{"compound": "YC2/BeTe(001)", "method": "ML-r²SCAN", "specific interface energy γ_i [J/m^2]": -0.46}
{"compound": "Ti7Be4Si3PbO25", "space_group": "P-1, #2", "method": "ML-r²SCAN", "ΔH_f [eV atom⁻¹]": -3.06}
{"compound": "Ti3Ta gate on a-Al2O3", "method": "ML-r²SCAN", "remark": "a learned potential made the glass; this method failed a lab check", "EWF [eV]": 3.73}
{"compound": "a-Fe51B26Hf17W6", "method": "ML-r²SCAN", "remark": "a learned potential made the glass; the modulus is about 15% above a fully relaxed glass's", "Young's modulus (Y) [GPa]": 170}
{"compound": "CdAl2", "space_group": "I4_1/amd, #141", "system": "neutral Cd-site vacancy (V_Cd), Cd-rich", "method": "ML-r²SCAN", "formation energy [eV]": 0.49}
{"compound": "CdSr3S4", "space_group": "P-43m, #215", "system": "S-site I (I_S)", "method": "ML-r2SCAN with HSE06 band edges", "remark": "further charges may be stable", "transition level ε(0/-) measured from the VBM [eV]": 3.25}
{"compound": "Be(0001)/YF3(001) (β-YF3 type)", "method": "ML-r2SCAN+rVV10", "remark": "this method failed a lab check", "work of separation (WoS) [J/m^2]": 0.58}
{"compound": "CuPSe4", "space_group": "C2/c", "method": "ML-r²SCAN", "ε(0)": 9.5}
{"compound": "lanthanum vanadite", "space_group": "Pnma, #62", "method": "ML-HSE06, on the structure from r2SCAN+U", "electronic part of the relative permittivity (ε_el)": 5.08}
{"compound": "BeSnAs2(100) surface", "space_group": "Pna2_1, #33", "system": "from the bulk band edges", "method": "ML-r²SCAN", "ionization energy [eV]": 4.98}
{"compound": "Ca2HgZnS4", "space_group": "I-4, #82", "system": "Ca-site Li (Li_Ca)", "method": "ML-r2SCAN with HSE06 band edges", "remark": "further charges may be stable", "transition level ε(0/-) measured from the VBM [eV]": 0.70}
{"compound": "amorphous Zr40Hf32Al28 oxynitride with 28% N", "method": "ML-r²SCAN", "remark": "a learned potential made the glass", "static dielectric constant ε_0": 21.0}
{"compound": "Ba3In2P4", "space_group": "C2/c, #15", "system": "In-site Sn (Sn_In)", "method": "ML-r2SCAN+rVV10 with HSE06 band edges", "remark": "further charges may be stable", "transition level ε(+/0) measured from the VBM [eV]": 1.44}
{"compound": "HfZrO4(001) [P2_1] [ferroelectric hafnia (100)] with a B6As(0001) [R-3m] overlayer", "method": "ML-r2SCAN+rVV10", "remark": "this method failed a lab check", "work of interfacial separation [J/m^2]": 2.63}
{"compound": "ScB2/InAs(110)", "method": "ML-r²SCAN", "specific interface energy γ_i [J/m^2]": 1.03}
{"compound": "NaP5(111) surface", "space_group": "Pnma, #62", "system": "from the bulk band edges", "method": "ML-HSE", "ionization energy [eV]": 5.00}
{"compound": "NiTi3", "space_group": "I4/mmm, #139", "method": "ML-GGA-PBEsol", "resistivity ρ at 300 K [μΩ·cm]": 73}
{"compound": "CaH25C20N7O11", "space_group": "P-1", "method": "ML-r2SCAN+rVV10", "bulk modulus B_0 [GPa]": 20.3}
{"compound": "AgSe3I", "space_group": "Pmna, #53", "method": "ML-r2SCAN+rVV10", "estimated band gap E_g [eV]": 1.42}
{"compound": "Cs(NH3)2Se", "space_group": "Cmcm, #63", "method": "ML-r2SCAN+rVV10", "plasma frequency ω_p [eV]": 2.06}
{"compound": "CuAt", "space_group": "F-43m, #216", "method": "ML-r2SCAN+rVV10", "modulus of rigidity [GPa]": 11.2}
{"compound": "Ti2ZnC(041) surface", "space_group": "Cmcm, #63", "method": "ML-r²SCAN", "γ_surf [J/m^2]": 1.94}
{"compound": "TaNi2Ga/AlN(0001)", "method": "ML-r²SCAN", "specific interface energy γ_i [J/m^2]": 2.23}
{"compound": "CaAg2SiO4", "space_group": "I222, #23", "method": "ML-r²SCAN", "ε(0)": 13.1}
{"compound": "amorphous Hf53Zr33Mg8Ti6 oxide", "method": "ML-r2SCAN+rVV10", "remark": "a learned potential made the glass", "ΔE_f [eV atom⁻¹]": -3.64}
{"compound": "amorphous Ga36Si20Te44", "method": "ML-r2SCAN with HSE06's shift", "remark": "a learned potential made the glass; this method failed a lab check", "estimated Tauc band gap [eV]": 0.99}
{"compound": "Na12LaAl3Au6", "space_group": "P-42m", "method": "ML-r²SCAN", "estimated band gap E_g [eV]": 0.00}
{"compound": "In0.5625Ga0.4375As0.875P0.125/In0.8125Ga0.1875As0.625P0.375 interface on In0.375Al0.625As(001)", "method": "ML-HSE06 + SOC", "remark": "this method failed a lab check", "conduction band offset of In0.8125Ga0.1875As0.625P0.375 with respect to In0.5625Ga0.4375As0.875P0.125 [eV]": -0.01}
{"compound": "CdS(110) [F-43m] deposited on Si(111) [Fd-3m], lattice match 2", "method": "ML-r2SCAN+rVV10 with HSE06 band edges", "valence band offset of CdS with respect to Si [eV]": -1.52}
{"compound": "strontium thioaluminate", "space_group": "P4/nbm, #125", "method": "ML-HSE", "electronic part of the relative permittivity (ε_el)": 4.18}
{"compound": "silver metagermanate(010) surface", "space_group": "Cmc2_1, #36", "method": "ML-r²SCAN", "ionization energy [eV]": 6.02}
{"compound": "amorphous Si53C28Ti19 oxide", "method": "ML-r2SCAN+rVV10", "remark": "a learned potential made the glass", "ΔE_f [eV atom⁻¹]": -2.82}